# Machine-learning estimates for real and hypothetical materials

We ran ML-r2SCAN meta-GGA on Ti2V3Al6 (Cmmm) and found that its lowest plasmon frequency is 17 eV. We ran ML-r2SCAN meta-GGA on ThNa2 (P6/mmm) and found that its lowest plasmon frequency is 9 eV. We ran ML-r2SCAN meta-GGA on Hg2CuSi6 (P6/mmm) and found that its lowest plasmon frequency is 16 eV. When CaFe2Zn2 (I4/mmm) is calculated with ML-r²SCAN+rVV10, the lowest plasmon frequency is 13 eV. When SrRhHfAs (P4/nmm) is calculated with ML-r2SCAN meta-GGA, the lowest plasmon frequency is 13 eV. We ran ML-r2SCAN meta-GGA on CaAg2Sb (Pnma) and found that its lowest plasmon frequency is 11 eV. We ran ML-r²SCAN+rVV10 on Pr2MgNp2Te5 (Immm) and found that its lowest plasmon frequency is 14 eV. When Ba2MgSb6 (P-3m1) is calculated with ML-r2SCAN meta-GGA, the lowest plasmon frequency is 12 eV. We ran ML-r2SCAN meta-GGA on ZrTi3Ga3Fe2As3 (P-3m1) and found that its lowest plasmon frequency is 18 eV. When La16In12Ni4Ir3Rh9 (P-4m2) is calculated with ML-r2SCAN meta-GGA, the lowest plasmon frequency is 12 eV. We ran ML-r2SCAN meta-GGA on Mg2Ag3Sn (P2/m) and found that its lowest plasmon frequency is 10 eV. We ran ML-r2SCAN meta-GGA on CoIr2Pt2Rh (Ama2) and found that its lowest plasmon frequency is 19 eV. We ran ML-r2SCAN meta-GGA on SrLa3Ho6In10Ag2 (Cmm2) and found that its lowest plasmon frequency is 12 eV. We ran ML-r2SCAN meta-GGA on CaNiGe2Si (I4mm) and found that its lowest plasmon frequency is 16 eV. We ran ML-r2SCAN meta-GGA on La4MgTl (I4/mcm) and found that its lowest plasmon frequency is 10 eV. We ran ML-r2SCAN meta-GGA on Ca2Ag4Zn5 (Fmmm) and found that its lowest plasmon frequency is 9 eV. When La3YBe2Sn2C2 (C2) is calculated with ML-r2SCAN meta-GGA, the lowest plasmon frequency is 13 eV. We ran ML-r2SCAN meta-GGA on Sr6MgZn3CuNi (F-43m) and found that its lowest plasmon frequency is 9 eV. We ran ML-r2SCAN meta-GGA on Ba2Mg4AgGe3 (P-4m2) and found that its lowest plasmon frequency is 11 eV. When Y3Ta2BPt5Rh (Cm) is calculated with ML-r2SCAN meta-GGA, the lowest plasmon frequency is 14 eV. When V10SiNi6C3 (P-43m) is calculated with ML-r2SCAN meta-GGA, the lowest plasmon frequency is 18 eV. We ran ML-r2SCAN meta-GGA on YScPd2 (P4/mmm) and found that its lowest plasmon frequency is 11 eV. We ran ML-r2SCAN meta-GGA on Sc2Ru3Cu (R-3m) and found that its lowest plasmon frequency is 11 eV. We ran ML-r2SCAN meta-GGA on Sc4CBiSb (Cmcm) and found that its lowest plasmon frequency is 16 eV.